Neural-network predictions (not first-principles results):

When the (110) face of GdNi₇O₁₂ (Im3̄) is calculated with ML-RPBE, the ΔE_H (RPBE) is -1.66 eV. When ZnO(101̄0) on top of GaAs(110) is calculated with ML-r2SCAN+rVV10 (remark: this method failed a lab check), the ideal work of separation (W_sep) is 0.99 J/m^2. We ran ML-r2SCAN+rVV10 on P-62m Pd2Si(0001) on P-3m1 CaCd2Sb2(0001) (remark: this method failed a lab check) and found that its ideal work of separation (W_sep) is 1.59 J/m^2. When Sr2Fe2O5 (Pbam) is calculated with ML-r2SCAN+U (remark: without LO-TO splitting), the highest optical phonon frequency at Γ is 712 cm^-1. When ordered FrGa₀.₅Al₀.₅Se₂ (C2) is calculated with ML-HSE06 hybrid DFT, the high-frequency dielectric constant is 4.13. When Sr3In2N4 (C2/c) is calculated with ML-r2SCAN meta-GGA, the formation energy per atom is -0.56 eV/atom. When Ti₄InSb₂ (I4/mcm) is calculated with ML-r2SCAN meta-GGA, the predicted bandgap energy is 0.00 eV. We ran ML-r2SCAN+rVV10 on the (110) face of potassium pertechnetate (KTcO₄) (Pbcn) and found that its surface energy per unit area is 0.25 J/m^2.